Estimates for ideal, clean interfaces

formula	theory	remark	ideal work of separation [J/m²]
Fm-3m GdSb(100) on Cmcm Nb2B3(111)	ML-estimated r²SCAN+rVV10	-	2.18
LaPt2(100) (Fd-3m)/CdCN2(01-12) (R-3m) interface	ML-estimated r²SCAN+rVV10	this method failed a lab check: work of separation	1.45